Q: What does ML-r2SCAN and r2SCAN+rVV10 give for Ir2S3 [Imm2]?
A: The static dielectric constant ε0 is 16.9.